# Output of a DFT surrogate for materials that may not exist (not first-principles results)

crystal; symmetry; system; functional; result
monoclinic KSe₄SrV; P2₁/c; temperature: 300; ML-r2SCAN; isotope-pure κph at T = 300 K, averaged over directions (BTE, r2SCAN) 0.37 W/(m·K)
La2CeScSe6; P21/c; at 300 K; ML-r2SCAN; kL (no isotope scattering) 1.18 W/(m·K)
hexagonal ordered MoSe₁.₅S₀.₅; P6̄m2; 300 K; ML-r²SCAN+rVV10; kL (no isotope scattering) 47 W/(m·K)
ZnIn2S4; I-4; at 300 K; ML-r²SCAN+rVV10; kL (no isotope scattering) 8.2 W/(m·K)
triclinic AlPS₂Se₂; P1; 300 K; ML-r²SCAN+rVV10; kL (no isotope scattering) 5.5 W/(m·K)
cubic NiRhSb₂ThTm; F4̄3m; temperature: 300; ML-r2SCAN; isotope-pure κph at T = 300 K, averaged over directions (BTE, r2SCAN) 4.6 W/(m·K)
rhombohedral AlSiTe; R3̄m; 300 K; ML-r²SCAN+rVV10; kL (no isotope scattering) 25.4 W/(m·K)
tetragonal AlMgRhS₄; I4₁/a; 300 K; ML-r2SCAN; kL (no isotope scattering) 14.5 W/(m·K)
NaDySn2Te4S; P-1; at 300 K; ML-r²SCAN+rVV10; kL (no isotope scattering) 0.64 W/(m·K)
monoclinic AlAs₃Zn₃; C2; -; ML-r2SCAN; isotope-pure κph at T = 300 K, averaged over directions (BTE, r2SCAN) 2.37 W/(m·K)
olivine-type Mg₂Se₄Sn; -; -; ML-r2SCAN; isotope-pure κph at T = 300 K, averaged over directions (BTE, r2SCAN) 1.94 W/(m·K)
triclinic C₆H₈IN₃O₂; P1̄; 300 K; ML-r2SCAN; kL (no isotope scattering) 1.23 W/(m·K)
monoclinic Ge₆Mg₈NP₁₂Sb₃Sn₂; C2; -; ML-r²SCAN+rVV10; isotope-pure κph at T = 300 K, averaged over directions (BTE, r2SCAN) 8.3 W/(m·K)
monoclinic Al₅CuTe₈; C2; 300 K; ML-r²SCAN+rVV10; kL (no isotope scattering) 5.6 W/(m·K)
orthorhombic Ga₃Na₂Sb₃; Pnma; -; ML-r²SCAN+rVV10; isotope-pure κph at T = 300 K, averaged over directions (BTE, r2SCAN) 1.35 W/(m·K)
monoclinic Na₂PSSe₂; C2/m; 300 K; ML-r²SCAN+rVV10; kL (no isotope scattering) 1.04 W/(m·K)
trigonal BaO₄Zn₃; P3₁21; 300 K; ML-r2SCAN; kL (no isotope scattering) 3.5 W/(m·K)
orthorhombic AgAlCd₂Te₄; Pmn2₁; temperature: 300; ML-r2SCAN; isotope-pure κph at T = 300 K, averaged over directions (BTE, r2SCAN) 1.77 W/(m·K)
orthorhombic AgLa₃O₇Si; Cmc2₁; 300 K; ML-r2SCAN; kL (no isotope scattering) 1.85 W/(m·K)
Rb2Mn2CuCl5F6; P-1; at 300 K; ML-r²SCAN+U+rVV10; kL (no isotope scattering) 0.87 W/(m·K)
tetragonal ordered Mg₀.₂₅Hg₀.₅Cd₀.₂₅Te; I4̄2m; 300 K; ML-r²SCAN+rVV10; kL (no isotope scattering) 0.71 W/(m·K)
trigonal Cs₃O₆Se₂Tl; P3̄m1; 300 K; ML-r2SCAN; kL (no isotope scattering) 0.66 W/(m·K)
Rh2Si3S3; R-3; -; ML-r²SCAN+rVV10; isotope-pure κph at T = 300 K, averaged over directions (BTE, r2SCAN) 20.2 W/(m·K)
Hf4In4Se7N4O; Amm2; temperature: 300; ML-r²SCAN+rVV10; isotope-pure κph at T = 300 K, averaged over directions (BTE, r2SCAN) 4.9 W/(m·K)